Machine-learning estimates, not calculations

| crystal | space group | case | theory | pairing energy for Fermi level at the host's own trapped hole's level (isolated defects minus complex) [eV] |
|---|---|---|---|---|
| hafnium oxide (HfO2) | Pca21 | lithium on the hafnium site paired with interstitial hydrogen (Li_Hf–H_i) | ML-estimated HSE06 hybrid DFT | 0.65 |